| Crystal | Space group | Theory | Result |
|---|---|---|---|
| Ra<sub>3</sub>Nd<sub>4</sub>O<sub>9</sub> (radium neodymium oxide) | Cc | ML-r2SCAN0 | electronic contribution to the dielectric constant 3.77 |
| LiGeTeAs<sub>3</sub>Ir<sub>2</sub>S<sub>13</sub> | P2<sub>1</sub>/m | ML-r2SCAN | r2SCAN-calculated ε<sub>inf</sub> 7.45 |